Estimates, from a fitted model

# ML-estimated band-gap energy [eV]; ML-estimated modulus of elasticity [GPa]; ML-estimated highest optical mode frequency [cm⁻¹]
Eu2 O1 S6 Si2 Zn1: 2.60 66 690
Yb2SnSe4: 1.09 65 190
Cl2 Mg2 O3 Te1: 4.77 55 750
Ba4 Co2 Mo2 O13 Zn1: 1.92 150 800
Be1 Cd3 P3 Tl1: 1.02 72 490
Rb3 S11 Ta2 Tl1: 2.11 25 490
BaYCuSe3: 2.01 68 200
Ag$_{0.792}$Na$_{0.088}$Ga$_{0.815}$Hf$_{0.17}$S$_2$: 2.45 49 400
Ca3 Hf2 O7 (space group Cmc2$_1$): 5.84 200 760
Li2 O15 Sr5 W3 (space group P6$_3$mc): 3.87 140 900
As$_{1.9}$P$_{0.1}$Rh: 1.00 220 360
LuAgS2: 2.56 65 290
CuPbO3 (space group Pnma): 1.48 78 620
KPr0.08Eu0.92O2: 3.38 100 490
CsZn0.1W1.9O6: 3.26 100 1000
Ag2 Re1 S4 Te2: 1.20 33 400
GeTe0.95Sb0.05: 0.68 52 150
Ba$_{0.25}$Sr$_{0.75}$Nb$_2$O$_6$: 3.48 160 900
As3 Cd3 Er1: 0.55 77 210
Nb$_{1.96}$Ru$_{0.04}$O$_5$: 3.16 160 930
Cl6 Pb1 Rb4: 4.30 18 190
Br4 Cl4 Cs2 Hg2 Pd1: 2.38 18 340
SmBr$_{2.99}$I$_{0.01}$: 4.08 34 180
LiBr$_{0.3}$Cl$_{0.7}$: 8.10 48 230
Ba9 Hf3 Se19 Si2: 1.93 52 400
Na2 Pd2 S3: 1.24 45 370
Cd1 Cs1 Dy1 S3 (space group Cmcm): 3.20 44 310
Cd1 Sb2 Si1: 0.99 64 330
Co$_{0.16}$Zn$_{0.84}$Fe$_2$O$_4$: 1.89 170 660
Ir$_{5.1}$Nd$_{0.9}$K$_{32}$S$_{21}$: 1.35 31 320
Lu$_{0.47}$Tm$_{0.53}$VO$_4$ (space group I4$_1$/amd): 3.65 150 910
Sr2C(OCl)2: 5.07 45 1400